Surrogate-model predictions

Calculations on a complex of a boron atom occupying a carbon site and fluorine on the carbon site in 4H-SiC with ML-predicted HSE06 yield an energy released by the reaction B_C(-1) + F_C(+3) → B_C–F_C(+2) of 1.59 eV. Calculations on a Sr_Hf substitution beside Na substituting for Hf in polar orthorhombic HfO2 with ML-estimated HSE06 yield a fixed-charge binding energy for Na_Hf(-3) + Sr_Hf(-2) → Na_Hf–Sr_Hf(-5) of -0.81 eV. With ML-estimated HSE06, we obtain for Ca on Al's site next to P on O's site in α-Al2O3 (space group R-3c) (remark: shallow levels aren't counted) a ε(-1/-2) above the valence band maximum of 4.4 eV.